Estimates, from a fitted model

For each compound: ML-estimated volume per atom [Å³]; ML-estimated bulk modulus K [GPa]; ML-estimated maximum zone-centre phonon frequency [cm⁻¹]; ML-estimated formation enthalpy [eV per atom]
CaH₂S₈Si₂Zn₂: 20.3 33.8 1300 -0.97
Zn₂Bi₃Sb₃O₁₄: 12.87 120 770 -1.56
ErGeH₄C₆SO₆: 11.84 29.6 3100 -1.04
Sr₂₁Mn₄Bi₁₈: 35.4 35.7 180 -0.89
Rb2KFeC6N6: 19.40 23.2 2100 -0.20
EuGd2V2O9: 13.57 129 880 -3.26
Li3La3Sc4Ge2O16: 12.31 125 800 -3.25
PSeZr: 18.89 104 360 -1.32
CsCd₂Na₂Si₃Cl₃S: 25.8 30.1 460 -1.03
CsCeGeSe₄: 31.9 21.2 290 -1.39
Tl₂CoBF₇: 15.48 34.6 930 -2.44
La₄GdInTe₉: 32.3 51 170 -1.55
Al2HO2 (C2/m): 10.27 115 1400 -2.33
CuH₆C₃S₃I₀.₉₅Cl₀.₀₅ (P1̄): 14.97 12.1 3100 -0.09
AuC5Br4O4: 20.8 9.2 2100 -0.36
Tl₂AgGaF₆: 16.10 51 520 -2.13
HO₅SbSn₂: 13.77 60 1700 -1.56
Hg₂SiS₄: 22.8 42.2 550 -0.50
BiH₅O₂F₄: 10.21 28.5 2500 -1.53
YGePd₂: 17.78 119 210 -0.93
K₂AlH₃C₂O₇: 11.74 33.4 2700 -1.84
AlLaP2H5NO9: 10.24 60 2600 -2.22
P₂S (C2/m): 23.0 13.3 560 -0.21
NaAlP₂H₃AuO₁₀: 10.90 46.1 2400 -1.99
AlGeH9C3Cl2O: 12.66 9.8 2900 -0.51
LiAgIr2C2: 13.96 126 1200 0.07
Nb₂PdS₄O₂: 16.92 66 710 -1.33
CaPbSe₂O₆ (Pnma): 15.66 43.0 810 -1.59
RbKO: 22.8 29.7 250 -1.24
BeTeC₃H₁₀N₂ (Pbcm): 10.64 11.6 3400 -0.22
GdMn(WO₄)₂: 12.64 123 900 -2.61
PrHf₃F₁₅: 14.16 63 650 -4.08